Estimated by a model fitted to DFT

Q: What does estimated r2SCAN+rVV10 give for Pm-3m HoTl(100) on P63/mmc Pm(0001)?
A: The W_sep is 2.3 J/m².

Q: What does estimated r2SCAN+rVV10 give for a film of Ta2Te3(20-1) on KInTe2(110) (remark: this method failed a lab check: work of separation)?
A: The W_sep is 0.2 J/m².

Q: What does estimated r2SCAN+rVV10 give for a film of FeNi3(111) on K3As(0001) (remark: this method failed a lab check: work of separation)?
A: The W_sep is 0.8 J/m².

Task: estimate the estimated r2SCAN+rVV10 result for a film of SrAl4O7(001) on BiF3(010).
Answer: W_sep 2 J/m²

Q: What does estimated r2SCAN+rVV10 give for Fm-3m TaC(100) on P6/mmm LaGa2(10-12)?
A: The W_sep is 1.8 J/m².

Task: estimate the estimated r2SCAN+rVV10 result for a film of Ti2O(10-10) on SrMg2Sb2(10-11) (remark: this method failed a lab check: work of separation).
Answer: W_sep 1.7 J/m²

Task: estimate the estimated r2SCAN+rVV10 result for R-3m CdCl2(0001) on P42/mnm MnF2(110).
Answer: W_sep 0.2 J/m²

Q: What does estimated r2SCAN+rVV10 give for a film of CoSi2(110) on α-W(100)?
A: The W_sep is 4.9 J/m².

Task: estimate the estimated r2SCAN+rVV10 result for Pm-3m Pd3Sn(100) on R-3m NaScO2(0001) (remark: this method failed a lab check: work of separation).
Answer: W_sep 0.7 J/m²

Task: estimate the estimated r2SCAN+rVV10 result for a film of BaNbO3(100) on RuS2(100) (remark: this method failed a lab check: work of separation).
Answer: W_sep 2.1 J/m²

Task: estimate the estimated r2SCAN+rVV10 result for a film of Mo(110) on tetragonal HfO2(100) (remark: this method failed a lab check: work of separation).
Answer: W_sep 2 J/m²

Q: What does estimated r2SCAN+rVV10 give for a film of Fe3C(110) on YCu5(11-21)?
A: The W_sep is 3.2 J/m².

Q: What does estimated r2SCAN+rVV10 give for the Li(110)–TaN-terminated ε-Fe2N-type Ta2N(11−21) interface (remark: this method has passed no lab check, and failed one on pairs that react)?
A: The W_sep is 2.2 J/m².

Q: What does estimated r2SCAN+rVV10 give for a film of TaNi2(112) on LiI(110) (remark: this method failed a lab check: work of separation)?
A: The W_sep is 0.9 J/m².

Task: estimate the estimated r2SCAN+rVV10 result for a film of α-W(110) on SrPd5(10-10).
Answer: W_sep 4.6 J/m²

Task: estimate the estimated r2SCAN+rVV10 result for a film of Ti(0001) on PbS(111) (remark: this method failed a lab check: work of separation).
Answer: W_sep 3 J/m²

Q: What does estimated r2SCAN+rVV10 give for Pmmn Cu3Al(001) on P-3m1 Rb2PtC2(10-10) (remark: this method failed a lab check: work of separation)?
A: The W_sep is 0.5 J/m².

Task: estimate the estimated r2SCAN+rVV10 result for a film of SiTe2(01-11) on Ba3P4(010) (remark: this method failed a lab check: work of separation).
Answer: W_sep 0.7 J/m²

Task: estimate the estimated r2SCAN+rVV10 result for Au(111) on SrVO3(110) (cubic perovskite structure) (remark: this method has passed no lab check, and failed one on pairs that react).
Answer: W_sep 0.8 J/m²

Q: What does estimated r2SCAN+rVV10 give for a film of AgAuF4(100) on hexagonal CuAlO2(10-10)?
A: The W_sep is 1.3 J/m².

Q: What does estimated r2SCAN+rVV10 give for a film of ZrB2(11-20) on Pt(111)?
A: The W_sep is 5.2 J/m².

Task: estimate the estimated r2SCAN+rVV10 result for C2/m TaSb2(10-1) on Fm-3m Ir(110).
Answer: W_sep 3.4 J/m²

Q: What does estimated r2SCAN+rVV10 give for a film of TaB2(10-11) on TiAl(001)?
A: The W_sep is 4.8 J/m².

Q: What does estimated r2SCAN+rVV10 give for a film of AgAlTe2(110) on BaHBr(001)?
A: The W_sep is 0.3 J/m².

Q: What does estimated r2SCAN+rVV10 give for a film of YGe3(010) on Sr2NBr(0001) (remark: this method failed a lab check: work of separation)?
A: The W_sep is 0.7 J/m².

Task: estimate the estimated r2SCAN+rVV10 result for F-43m TmNiSb(100) on P4/nmm PrOI(001).
Answer: W_sep 0.5 J/m²

Q: What does estimated r2SCAN+rVV10 give for P6/mmm YB2(11-20) on P63/mmc Re(10-10)?
A: The W_sep is 4 J/m².

Q: What does estimated r2SCAN+rVV10 give for a film of WN(10-12) on CoB(210)?
A: The W_sep is 4.9 J/m².

Task: estimate the estimated r2SCAN+rVV10 result for a film of Ge(110) on LaTaO4(100).
Answer: W_sep 0.8 J/m²

Task: estimate the estimated r2SCAN+rVV10 result for Fm-3m CoSi2(110) on Pm-3m SrMnO3(110) (remark: this method failed a lab check: work of separation).
Answer: W_sep 2.4 J/m²

Task: estimate the estimated r2SCAN+rVV10 result for a film of V8N(100) on SrS(100) (remark: this method failed a lab check: work of separation).
Answer: W_sep 1.4 J/m²

Q: What does estimated r2SCAN+rVV10 give for the Zn(0001)–Pd-terminated delafossite-type PdCoO2(0001) interface (remark: this method has passed no lab check, and failed one on pairs that react)?
A: The W_sep is 3.7 J/m².